# A fitted model's guesses for possibly hypothetical materials (not simulated directly)

With ML-r2SCAN meta-GGA, we obtain for Ni₂Pd₅Te (space group No. 12) a bulk modulus B of 150 GPa.
Calculations on Co2Si2O5 (space group P-1) with ML-r2SCAN+U+rVV10 yield a bulk modulus B of 69 GPa.
Calculations on CaAgTi(PO₄)₃ (space group No. 161) with ML-r2SCAN meta-GGA yield a bulk modulus B of 118 GPa.
With ML-r2SCAN+rVV10, we obtain for BaSr2CaTe4 (space group P2/m) a bulk modulus B of 36.6 GPa.
Calculations on Ba₂YGaS₅ (space group No. 1) with ML-r2SCAN+rVV10 yield a bulk modulus B of 46.4 GPa.
Calculations on Mg2IrB2 (space group P4/mbm) with ML-r2SCAN meta-GGA yield a bulk modulus B of 152 GPa.
With ML-r2SCAN meta-GGA, we obtain for Hf₃Zn₂Al (space group No. 164) a bulk modulus B of 119 GPa.
With ML-r2SCAN+U+rVV10, we obtain for (H₃O)PbIn₅(HSO₄)₆(SO₄)₆ (space group No. 1) a bulk modulus B of 34.7 GPa.
With ML-r2SCAN meta-GGA, we obtain for ZnCrP₂O₇ (space group No. 2) a bulk modulus B of 100 GPa.
Calculations on Ca12Ni6Zn (space group Im-3) with ML-r2SCAN meta-GGA yield a bulk modulus B of 31.4 GPa.
With ML-r2SCAN+rVV10, we obtain for AgPuBr6 (space group C2/m) a bulk modulus B of 16.0 GPa.
Calculations on Y4Al12Ga17Ni4B8Ir6 (space group I4/mmm) with ML-r2SCAN meta-GGA yield a bulk modulus B of 145 GPa.
With ML-r2SCAN meta-GGA, we obtain for Y₂SiO₄Te (space group No. 57) a bulk modulus B of 116 GPa.
With ML-r2SCAN meta-GGA, we obtain for La₂TiIr₄Te₃ (space group No. 115) a bulk modulus B of 134 GPa.
Calculations on HgMg₃O₄ (space group No. 65) with ML-r2SCAN+U+rVV10 yield a bulk modulus B of 157 GPa.
With ML-r2SCAN meta-GGA, we obtain for HfOs2N3 (space group C2/m) a bulk modulus B of 312 GPa.